At the ML-DD-r2SCANH with spin-orbit coupling level, C8H9NOS (space group P-1) shows an estimated band gap of 5.22 eV. According to ML-HSE06 hybrid DFT, BaCa<sub>7</sub>Mg<sub>6</sub>Ti<sub>2</sub>O<sub>23</sub> (space group P1) has an estimated band gap of 4.34 eV. According to ML-HSE06 hybrid DFT, Sn<sub>2</sub>TiO<sub>6</sub> (space group P321) has an estimated band gap of 4.11 eV. At the ML-HSE06 hybrid DFT level, ordered Na<sub>0.5</sub>Li<sub>0.5</sub>CrCl<sub>2</sub>F<sub>2</sub> (space group P-1) shows an estimated band gap of 3.88 eV.